* Mg3Al2Ge3O12 garnet, germanium-site vacancy, in the growth environment that most promotes this defect: ML-r2SCAN with HSE06 band edges (remark: further charges may be stable) defect formation energy at mid-gap 5.79 eV
* Tl (0001)/Ta2Si (112) interface: ML-r2SCAN+rVV10 (remark: this method failed a lab check) reversible work per unit area to separate the interface into two free surfaces 1.79 J/m2
* β-Al0.25In0.25Ga1.5O3–β-(Al0.25Ga0.75)2O3 heterointerface (substrate: β-Al0.75Ga1.25O3(010)): an ML model of a dielectric-dependent hybrid+SOC (remark: this method failed a lab check) VBM of the first layer relative to the second layer -0.02 eV
* glassy Se-Si-Ag (28 at.% Si and 22 at.% Ag, balance Se): ML-r2SCAN+rVV10 (remark: a learned potential made the glass) E_form -0.21 eV atom⁻¹